# Neural-network predictions for possibly hypothetical materials (not calculations)

At the ML-r2SCAN level, Ba2Pd5Ge2 [P4/mmm, #123] shows an rms band velocity at the Fermi level of 5.11 ×10⁵ m/s.

According to ML-r2SCAN, Ca2ScGeN [C2/m, #12] has an rms band velocity at the Fermi level of 3.03 ×10⁵ m/s.

According to ML-r2SCAN, FePd6Si2 [P-62m, #189] has an rms band velocity at the Fermi level of 4.55 ×10⁵ m/s.

According to ML-r2SCAN, Pd48GaP15 [Cm, #8] has an rms band velocity at the Fermi level of 3.13 ×10⁵ m/s.